NbTe₂ (2L); ML-r²SCAN+rVV10 (remark: this method failed a lab check); energy per unit area required to separate the layers: 0.452 J/m^2